Machine-learning estimates, not calculations

Compound & Functional & Remark & Result \\
\hline
cubic ScPd3(100) grown on hexagonal Ru7B3(10-10) & surrogate r²SCAN+rVV10 & - & work per unit area to separate the interface into two free surfaces 3.9 J/m2 \\
Im-3m Na(110) on Im-3m Fe(100) & surrogate r²SCAN+rVV10 & - & work per unit area to separate the interface into two free surfaces 1.1 J/m2 \\
cubic Ge(110) grown on orthorhombic InS(010) & surrogate r²SCAN+rVV10 & - & work per unit area to separate the interface into two free surfaces 1.4 J/m2 \\
cubic CuCl(110) grown on cubic BaF2(110) & surrogate r²SCAN+rVV10 & - & work per unit area to separate the interface into two free surfaces 0.2 J/m2 \\
Fm-3m LiCl(100) on R-3m Sr3V2O8(01-12) & surrogate r²SCAN+rVV10 & - & work per unit area to separate the interface into two free surfaces 0.7 J/m2 \\
cubic LaMg(100) grown on rhombohedral MoB2(10-14) & surrogate r²SCAN+rVV10 & - & work per unit area to separate the interface into two free surfaces 2.7 J/m2 \\
cubic VN(100) grown on tetragonal InGaAs2(001) [zincblende (100)] & surrogate r²SCAN+rVV10 & this method failed a lab check: work of separation & work per unit area to separate the interface into two free surfaces 1.2 J/m2 \\
Pm-3m TiRu(100) on Fm-3m ZrO2(110) & surrogate r²SCAN+rVV10 & this method failed a lab check: work of separation & work per unit area to separate the interface into two free surfaces 2.3 J/m2 \\
monoclinic Pd7Se2(10-1) grown on cubic PbTe(100) & surrogate r²SCAN+rVV10 & this method failed a lab check: work of separation & work per unit area to separate the interface into two free surfaces 1.3 J/m2 \\
tetragonal Fe2B(211) grown on tetragonal NbAs(101) & surrogate r²SCAN+rVV10 & - & work per unit area to separate the interface into two free surfaces 3.4 J/m2 \\
Fm-3m ZrC(100) on Pm-3m SrMg(100) & surrogate r²SCAN+rVV10 & - & work per unit area to separate the interface into two free surfaces 1.6 J/m2 \\
orthorhombic LaOS(111) grown on cubic CdO(100) & surrogate r²SCAN+rVV10 & - & work per unit area to separate the interface into two free surfaces 0.8 J/m2 \\
cubic BaZrO3(110) grown on tetragonal RuIn3(101) & surrogate r²SCAN+rVV10 & - & work per unit area to separate the interface into two free surfaces 0.9 J/m2 \\
rhombohedral Ni3S2(10-11) grown on orthorhombic ZrPtGe(100) & surrogate r²SCAN+rVV10 & - & work per unit area to separate the interface into two free surfaces 3.5 J/m2 \\
tetragonal NbP(103) grown on trigonal HfTe2(0001) & surrogate r²SCAN+rVV10 & - & work per unit area to separate the interface into two free surfaces 0.4 J/m2 \\
Pm-3m VRh3(110) on P63/mmc Sr(10-10) & surrogate r²SCAN+rVV10 & - & work per unit area to separate the interface into two free surfaces 2.9 J/m2 \\
Ni(001) on top of α-cristobalite-structured SiO2(111) & surrogate r²SCAN+rVV10 & this method failed a lab check: a work of adhesion's change between two substrates & reversible work per unit area to separate the interface into two free surfaces 1.1 J/m2 \\
P4/mmm TaRu(101) on R-3m CuGaO2(01-12) & surrogate r²SCAN+rVV10 & this method failed a lab check: work of separation & work per unit area to separate the interface into two free surfaces 2.2 J/m2 \\
cubic PaIr3(100) grown on monoclinic Ba2ZnO3(001) & surrogate r²SCAN+rVV10 & this method failed a lab check: work of separation & work per unit area to separate the interface into two free surfaces 1.9 J/m2 \\
cubic NdZn(100) grown on W(100) (Pm-3n) & surrogate r²SCAN+rVV10 & - & work per unit area to separate the interface into two free surfaces 4 J/m2 \\
cubic AgI(100) grown on cubic PbS(100) & surrogate r²SCAN+rVV10 & - & work per unit area to separate the interface into two free surfaces 0.4 J/m2 \\
cubic Na2Te(110) grown on monoclinic As2Se3(010) & surrogate r²SCAN+rVV10 & - & work per unit area to separate the interface into two free surfaces 0.3 J/m2 \\
orthorhombic CdP2(100) grown on orthorhombic RbO(011) & surrogate r²SCAN+rVV10 & - & work per unit area to separate the interface into two free surfaces 0.4 J/m2 \\
orthorhombic SrZrO3(010) grown on cubic RbF(100) & surrogate r²SCAN+rVV10 & - & work per unit area to separate the interface into two free surfaces 1.5 J/m2 \\